Cu(001)/Na2O(111) stack by ML-r²SCAN+rVV10 (remark: this method failed a lab check) -> work of separation 0.54 J/m²
Rh(111)/B-terminated W2B(001) stack by ML-r²SCAN+rVV10 (remark: this method failed a lab check) -> work of separation 5.01 J/m²
V(110)/WO3(−101) stack by ML-r²SCAN+rVV10 (remark: this method failed a lab check) -> work of separation 2.92 J/m²
Co(0001)/Si-terminated Ti3SiC2(0001) stack by ML-r²SCAN+rVV10 (remark: this method failed a lab check) -> work of separation 4.15 J/m²
Tl(0001)/Ta2O5(110) stack by ML-r²SCAN+rVV10 (remark: this method failed a lab check) -> work of separation 0.62 J/m²
K(110)/diamond-structured C(001) stack by ML-r²SCAN+rVV10 (remark: this method failed a lab check) -> work of separation 1.31 J/m²
In(101)/Pt2Si(112) stack by ML-r²SCAN+rVV10 (remark: this method failed a lab check) -> work of separation 2.07 J/m²
Fe(110)/YF3(010) stack by ML-r²SCAN+rVV10 (remark: this method failed a lab check) -> work of separation 0.56 J/m²
Pt(001)/Ti2N(110) stack by ML-r²SCAN+rVV10 (remark: this method failed a lab check) -> work of separation 4.96 J/m²
Ce(001) on CaCO3(10−14) (calcite structure) by ML-r²SCAN+rVV10 (remark: this method failed a lab check) -> work of separation 0.87 J/m²
TiN(001)/Pt2Si(112) stack by ML-r²SCAN+rVV10 (remark: this method failed a lab check) -> work of separation 1.92 J/m²
Na(110)/HfSi2(111) stack by ML-r²SCAN+rVV10 (remark: this method failed a lab check) -> work of separation 1.13 J/m²
K(110)/Hf-terminated SrHfO3(010) stack by ML-r²SCAN+rVV10 (remark: this method failed a lab check) -> work of separation 0.71 J/m²
Rh(001)/ZrC(110) stack by ML-r²SCAN+rVV10 (remark: this method failed a lab check) -> work of separation 5.05 J/m²
Ag(111) on YSi(010) (CrB structure) by ML-r²SCAN+rVV10 (remark: this method failed a lab check) -> work of separation 1.80 J/m²
CuPd(110)/Ti2N(101) stack by ML-r²SCAN+rVV10 (remark: this method failed a lab check) -> work of separation 3.43 J/m²
Fe(110)/RuO2(101) stack by ML-r²SCAN+rVV10 (remark: this method failed a lab check) -> work of separation 3.64 J/m²
Zn(0001) on Ta2O5(100) (B-type pentoxide structure) by ML-r²SCAN+rVV10 (remark: this method failed a lab check) -> work of separation 0.50 J/m²
Ta(110)/N-terminated ε-TaN-structured TaN(11−21) stack by ML-r²SCAN+rVV10 (remark: this method failed a lab check) -> work of separation 4.29 J/m²
Ru(0001)/ZrO2-terminated BaZrO3(001) stack by ML-r²SCAN+rVV10 (remark: this method failed a lab check) -> work of separation 1.43 J/m²
Ta(110)/rock salt-structured TaN(110) stack by ML-r²SCAN+rVV10 (remark: this method failed a lab check) -> work of separation 4.59 J/m²
Fe(110)/MoSi2(001) stack by ML-r²SCAN+rVV10 (remark: this method failed a lab check) -> work of separation 4.28 J/m²
Cd(0001)/Ti2N(111) stack by ML-r²SCAN+rVV10 (remark: this method failed a lab check) -> work of separation 1.70 J/m²
RuAl(110)/YPO4(100) stack by ML-r²SCAN+rVV10 (remark: this method failed a lab check) -> work of separation 0.84 J/m²
Cd(0001)/IrO2(100) stack by ML-r²SCAN+rVV10 (remark: this method failed a lab check) -> work of separation 1.94 J/m²
Ni(001) on IrO2(110) (rutile structure) by ML-r²SCAN+rVV10 (remark: this method failed a lab check) -> work of separation 3.12 J/m²
Ta(110)/zinc blende-structured BN(110) stack by ML-r²SCAN+rVV10 (remark: this method failed a lab check) -> work of separation 2.96 J/m²
Ir(111)/SrMoO3(110) stack by ML-r²SCAN+rVV10 (remark: this method failed a lab check) -> work of separation 2.17 J/m²
Na(110) on AlN(10−10) (wurtzite structure) by ML-r²SCAN+rVV10 (remark: this method failed a lab check) -> work of separation 0.96 J/m²
Ir(111)/Si-terminated Ti3SiC2(0001) stack by ML-r²SCAN+rVV10 (remark: this method failed a lab check) -> work of separation 4.67 J/m²
Pt(001)/layered boron nitride-structured BN(0001) stack by ML-r²SCAN+rVV10 (remark: this method failed a lab check) -> work of separation 0.55 J/m²
Sn(100)/Mo2C(110) stack by ML-r²SCAN+rVV10 (remark: this method failed a lab check) -> work of separation 2.80 J/m²